| compound | symmetry | method | C44 [GPa] |
|---|---|---|---|
| Ag10H8Cl2Rb2N2 | P-4, tetragonal | ML-r²SCAN+rVV10 | 8.7 |
| Bi8Fe14Ga3ZnNb3 | C2/m, monoclinic | ML-r2SCAN meta-GGA | 28.7 |
| TaMo2Sn | P42/mmc | ML-r2SCAN meta-GGA | 97.6 |
| Ru5Ni7La4Sr2 | C2/m, monoclinic | ML-r2SCAN meta-GGA | 30.1 |